Crystal & Symmetry & System & Functional & Remark & Result \\
\hline
Sc₃SiNi₈Pd & C2/m & - & ML-r²SCAN & - & bulk modulus 168 GPa \\
C₁₂H₁₆NiO₂Te₈ & P1̄ & - & ML-r2SCAN+rVV10 & - & mean electron effective mass 1.17 electron masses \\
Zn3BeTe4 & Pmn21 & (210) surface & ML-r2SCAN+rVV10 & - & ionization potential 5.46 eV \\
Pm-3m LaAlO3(110) on P63/mmc MoS2(0001) & - & - & ML-r2SCAN+rVV10 & this method failed a lab check & work of separation 0.37 J/m² \\